Properties predicted by machine learning (not calculations)

According to ML-r2SCAN, the Ti₂N/GaN(0001̄) interface has an interface energy of -0.05 J/m².
According to ML-r2SCAN, Al₅La₉S₂₁ [R3] has an electronic permittivity by r2SCAN of 6.03.
At the ML-r2SCAN level, SrMn2Hf2B [P4/mmm] shows a shear modulus of 53 GPa.
According to ML-r2SCAN+rVV10 with HSE06 band edges, a PdTe(101̄0) contact to MoSe₂(0001) (remark: this method failed a lab check) has an electron barrier of 0.90 eV.